Machine-learning estimates (not simulated directly):

ML-HSE06 + spin-orbit coupling run on In0.125Ga0.875As0.0625Sb0.9375/Al0.3125Ga0.6875Sb on InSb(001) (remark: this method failed a lab check) finished: valence band offset (first layer relative to the second layer) = 0.1 eV
ML-r2SCAN run on La3Rh7P4 [C2/m] finished: estimated band gap = 0.0 eV
ML-r2SCAN run on tetragonal La₇Tm₂Sc₇GeTe₂₅ [P-4] finished: electronic part of the relative permittivity at the r²SCAN level = 11
ML-r2SCAN run on tetragonal Sr₂La₂IrRu [P4/nmm] finished: estimated band gap = 0.0 eV
ML-r2SCAN+rVV10 with HSE06 band edges run on cubic ordered Cd₀.₇₅Zn₀.₂₅S [P-43m], sulfur-on-cadmium antisite defect (S_Cd), at the chemical potential limit most favorable to the defect (remark: further charges may be stable) finished: defect formation energy at mid-gap = 2.1 eV
ML-r2SCAN+rVV10 run on single-layer PtSe₂ supported on Ru(0001) finished: energy per unit area to separate the interface into unrelaxed slabs = 1.9 J m-2
ML-r2SCAN+rVV10 run on a-Si₂₁.₂B₁₉.₆O₃₄.₄N₂₄.₉ (remark: a learned potential made the glass) finished: formation energy per atom (E_form) = -1.9 eV/atom
ML-r2SCAN run on hexagonal Cu₅MgO₈ [P6₃22], neutral vacant oxygen site (Va_O), oxygen chemical potential at its upper limit finished: E_form = 0.7 eV
ML-r2SCAN run on monoclinic LiMgLaTeO₆ [Pc] finished: bulk elastic modulus = 122 GPa
ML-r2SCAN+rVV10 with HSE06 band edges run on Fm-3m Pt(110) on Fm-3m CaO(100) (remark: this method failed a lab check) finished: φ_Bn = 2.7 eV
ML-r2SCAN+rVV10 run on (001)-oriented tetragonal Sc₂Zr₂O₇ surface [P4₃2₁2] finished: ionization potential = 6.5 eV
ML-r2SCAN run on GaN(0001) with a Ti₃Ga overlayer finished: interface energy = -1.9 J m-2
ML-r2SCAN+rVV10 run on rhombohedral Ba₂NF(10-14) on an orthorhombic Zn₂SnO₄(001) [spinel (100)] substrate (remark: this method failed a lab check) finished: work of separation = 2.0 J m-2
ML-r2SCAN+rVV10 with HSE06 band edges run on tetragonal BaTiO₃(100) on top of trigonal HfS₂(0001) finished: valence band offset (film relative to the substrate) = 0.2 eV
ML-r2SCAN+rVV10 with HSE06 band edges run on Cd2BeTe3 [Cc], F on Te's site, in the growth that favours it most (remark: further charges may be stable) finished: defect formation energy at mid-gap = 2.1 eV
ML-r2SCAN run on Y3SbO7 [P-1] finished: modulus of rigidity (G) = 86 GPa
ML-r2SCAN with hybrid band edges run on ErInO₃/GaN gate stack (remark: a learned potential made the glass; this method failed a lab check; 4f levels left out) finished: conduction band offset (insulator relative to the semiconductor) = -0.5 eV
ML-r2SCAN+rVV10 with HSE06 band edges run on rhombohedral Bi₂Te₂Se(0001) on top of cubic BaSnO₃(100) finished: valence band offset (film relative to the substrate) = 1.1 eV
ML-r2SCAN run on cubic tin (Sn) [Fd-3m], Sb as a dilute alloying solute finished: solution energy relative to the elemental solute = 0.2 eV
ML-r2SCAN run on monoclinic Li₃B₄C₄ [P2/m] finished: estimated band gap = 0.0 eV
ML-r2SCAN with HSE06 band edges run on W2O3(PO4)2 [Pnma], N on O's site, in the growth that favours it most (remark: further charges may be stable) finished: defect formation energy at mid-gap = 3.6 eV
ML-r2SCAN run on AgPtAuO4 [Imma] finished: electron effective mass = 1.0 m_0
ML-r2SCAN run on (011)-oriented orthorhombic TlBeAlF₆ surface [Imma] finished: specific surface energy = 0.5 J m-2
ML-r2SCAN with HSE06 band edges run on GaP(100) with a ScGa overlayer (remark: this method failed a lab check) finished: φ_Bn = 0.9 eV
ML-r2SCAN+D3 run on a-Se-As-Si (26 at.% As and 22 at.% Si, balance Se) (remark: a learned potential made the glass) finished: estimated E_g excluding tail states = 2.0 eV
ML-r2SCAN run on Zn [I4/mmm], dilute Ni solute finished: solution energy relative to the elemental solute = -0.2 eV
ML-r2SCAN+rVV10 run on bilayer Zr₂CS₂ (remark: this method failed a lab check) finished: work of separation = 0.32 J m-2
ML-r2SCAN+rVV10 with HSE06 band edges run on interface between V(110) and wurtzite-type GaN(10−10) finished: φ_Bn = 1.0 eV
ML-r2SCAN run on (130)-oriented orthorhombic Cs₂ZrAs₂ surface [Ibam] finished: specific surface energy = 0.2 J m-2
ML-r2SCAN+rVV10 run on amorphous Ta43Ba24Ti23Nb10 oxide (remark: a learned potential made the glass) finished: mass per unit volume = 6.1 g/cm³
ML-r2SCAN+rVV10 run on rhombohedral Sb₂Te₂Se(0001) on an antifluorite K₂S(111) substrate, lattice match 4 (remark: this method failed a lab check) finished: work of separation = 0.2 J m-2
ML-r2SCAN run on amorphous W55Ta37Te4Cu4 oxide (remark: a learned potential made the glass) finished: static dielectric constant ε_0 = 14